# Neural-network predictions for real and hypothetical materials

formula & functional & remark & density [g/cm³] \\
\hline
non-crystalline NiFeAlP (atomic ratio Ni:Fe:Al:P = 45:29:21:5) & ML-DFT-r2SCAN & a learned potential made the glass & 7.02 \\
Ta–Hf–Zr–O glass (17.9 at.% Ta, 8.5 at.% Hf, 3.9 at.% Zr and 69.7 at.% O) & ML-r²SCAN+rVV10 & a learned potential made the glass & 7.89 \\
amorphous Ge71Sb9Te20 & ML-r²SCAN+rVV10 & a learned potential made the glass & 5.46 \\
Ti–Nb–W–O glass (27 at.% Ti, 2.9 at.% Nb, 2.2 at.% W and 67.9 at.% O) & ML-r²SCAN+rVV10 & a learned potential made the glass & 4.27 \\
amorphous Sb21Se32Te47 & ML-r²SCAN+rVV10 & a learned potential made the glass & 5.51 \\
amorphous In35Si30Ga17Ge18 oxide & ML-r²SCAN+rVV10 & a learned potential made the glass & 4.68 \\
amorphous Mo90W10 oxide & ML-r²SCAN+rVV10 & a learned potential made the glass & 4.67 \\
amorphous La61Ir35Mg4 oxide & ML-r²SCAN+rVV10 & a learned potential made the glass & 7.08 \\
amorphous Nb50Ti33Hf12Zr5 oxide & ML-r²SCAN+rVV10 & a learned potential made the glass & 4.88 \\
amorphous Mg60Al40 oxide & ML-r²SCAN+rVV10 & a learned potential made the glass & 3.00 \\
Si–Sr–O–N glass (33.2 at.% Si, 3.7 at.% Sr, 49.2 at.% O and 13.9 at.% N) & ML-r²SCAN+rVV10 & a learned potential made the glass & 2.69 \\
InSiTeSe glass (atomic ratio In:Si:Te:Se = 13:17:21:49) & ML-r²SCAN+rVV10 & a learned potential made the glass & 4.46 \\
GeTeSe glass (atomic ratio Ge:Te:Se = 52:22:26) & ML-r²SCAN+rVV10 & a learned potential made the glass & 5.15 \\
amorphous Sn59Hf29Zr12 oxide & ML-r²SCAN+rVV10 & a learned potential made the glass & 7.25 \\
amorphous Ti84Nb16 oxide & ML-r²SCAN+rVV10 & a learned potential made the glass & 4.07 \\
amorphous Ge61In30Ga9 oxide & ML-r²SCAN+rVV10 & a learned potential made the glass & 5.10 \\